Surrogate-model predictions

According to ML-predicted HSE, Cr diffusing interstitially in 3C-carborundum [F-43m] (q=+2) has a migration barrier of 3.23 eV.
At the ML-HSE level, a Cr interstitial defect neighboring a substitutional Nb impurity at the Hf site in monoclinic hafnium(IV) oxide [P21/c] (remark: shallow levels aren't counted) shows a (4+/5+) CTL above the VBM of 1.01 eV.
At the estimated HSE level, a Li interstitial defect neighboring a substitutional Be impurity at the Al site in alpha-aluminum(III) oxide shows a complex binding energy (energy released on pairing) for p-type limit, E_F = E_v of -0.17 eV.
According to ML-predicted HSE, a C interstitial defect neighboring a substitutional Ba impurity at the Hf site in HfZrO4 (hafnium zirconate) [Pc] (an ordered alloy) (remark: shallow levels aren't counted) has a (2−/2+) CTL above the VBM of 3.39 eV.
According to estimated HSE, a Si monovacancy neighboring a substitutional Nb impurity at the Si site in α-quartz silicon(IV) oxide has a complex binding energy (energy released on pairing) for Nb_Si^× + V_Si′′′′ -> (Nb_Si-V_Si)′′′′ of 1.85 eV.
At the ML-estimated r²SCAN level, N diffusing interstitially in monoclinic zirconium(IV) oxide [P21/c] (q=-1) shows a migration barrier of 1.94 eV.
At the ML-predicted HSE level, Cl on O's site next to interstitial Mn in β-Ga2O3 [C2/m] shows a complex binding energy (energy released on pairing) for Cl_O^• + Mn_i^× -> (Cl_O-Mn_i)^• of -0.09 eV.